These calculated values have been blurred a little, so none is exact.

At the approximate HSE06 level, the binding energy (positive if they attract) (between neutral defects) for Ti on Ga's site next to a vacancy of Ga in beta-Ga2O3 (C2/m) (remark: v_Ga can rearrange into a lower defect) is about 3.4 eV.
Property: binding energy (positive if they attract) (between neutral defects); system: a complex of a substitutional boron impurity at the silicon site and antisite silicon on the nitrogen sublattice in beta-Si3N4 (P63/m, hexagonal) (remark: B_Si–Si_N(0) can rearrange into a lower defect; B_Si–Si_N can rearrange into a lower defect); approximate HSE06 value: 4.72 eV.
For a complex of substitutional arsenic and the hydrogen interstitial in diamond (C), the approximate HSE06 binding energy (positive if they attract) (between neutral defects) is 2.28 eV.
This section concerns a complex of a substitutional aluminum impurity at the hafnium site and a substitutional tantalum impurity at the hafnium site in ordered Hf0.5Zr0.5O2 (Pc, monoclinic, modeled as an ordered alloy), whose binding energy (positive if they attract) (between neutral defects) in approximate HSE06 is 3.62 eV.
In the approximate HSE06 description of a complex of a vacancy on the tellurium sublattice and the hydrogen interstitial in ZnTe (F-43m, cubic) (remark: v_Te–H_i can rearrange into a lower defect; v_Te can rearrange into a lower defect), the binding energy (positive if they attract) (between neutral defects) is about 1.9 eV.
Turning to a complex of a substitutional aluminum impurity at the silicon site and a substitutional germanium impurity at the silicon site in 4H-SiC, the approximate HSE06 binding energy (positive if they attract) (between neutral defects) amounts to 0.21 eV.
The approximate HSE06 binding energy (positive if they attract) (between neutral defects) for Sn on In's site next to Te on As's site in CuAu-I ordered InGaAs2 (P-4m2, an ordered alloy) is about -0.3 eV.
Approximate HSE06 binding energy (positive if they attract) (between neutral defects) for a complex of substitutional aluminum and substitutional tin in diamond-cubic Ge: 0.0 eV.
In this work, the binding energy (positive if they attract) (between neutral defects) for a complex of a substitutional potassium impurity at the tin site and the hydrogen interstitial in alpha-SnO at the approximate HSE06 level is 1.5 eV.
The table lists the approximate HSE06 binding energy (positive if they attract) (between neutral defects) for a complex of a substitutional yttrium impurity at the tin site and the hydrogen interstitial in tetragonal SnO as 2.2 eV.
System: a complex of a substitutional magnesium impurity at the gallium site and a substitutional silicon impurity at the gallium site in zinc-blende GaAs; functional: approximate HSE06; binding energy (positive if they attract) (between neutral defects): about 2.12 eV.
Here the binding energy (positive if they attract) (between neutral defects) for a complex of a substitutional fluorine impurity at the sulfur site and a substitutional niobium impurity at the molybdenum site in 2H-MoS2 is given by approximate HSE06 as about 1.55 eV.
For the binding energy (positive if they attract) (between neutral defects) for a complex of a substitutional beryllium impurity at the indium site and a vacancy on the phosphorus sublattice in zinc-blende InP, the approximate HSE06 value is about 2.05 eV.
When a complex of substitutional nitrogen and substitutional nitrogen in diamond cubic Si (Fd-3m, cubic) is treated with approximate HSE06, the binding energy (positive if they attract) (between neutral defects) is 2.77 eV.
If approximate HSE06 is used for a complex of a substitutional carbon impurity at the oxygen site and a substitutional germanium impurity at the silicon site in quartz (SiO2) (P3221, trigonal) (remark: C_O–Ge_Si can rearrange into a lower defect), the resulting binding energy (positive if they attract) (between neutral defects) is about 0.3 eV.
Checked the approximate HSE06 binding energy (positive if they attract) (between neutral defects) for a complex of a substitutional arsenic impurity at the silicon site and the hydrogen interstitial in zinc-blende Si0.5Ge0.5 (modeled as an ordered alloy) (remark: As_Si–H_i(0) can rearrange into a lower defect; As_Si–H_i can rearrange into a lower defect) and got 1.26 eV.
For a complex of a substitutional silver impurity at the zinc site and a substitutional aluminum impurity at the zinc site in zinc-blende ZnS, approximate HSE06 gives the binding energy (positive if they attract) (between neutral defects) as about 3.2 eV.
